{"compound": "Ga₃PtPd₂", "space_group": "P4/mmm, #123", "method": "ML-r²SCAN", "L* value": 77.6}
{"compound": "YbSiP", "space_group": "P6₃/mmc, #194", "method": "ML-r²SCAN", "L* value": 66.6}
{"compound": "BaNiGa", "space_group": "C2/m", "method": "ML-r²SCAN", "L* value": 74.2}
{"compound": "CaTa₂O₅", "space_group": "Cmcm, #63", "method": "ML-r²SCAN", "L* value": 54.6}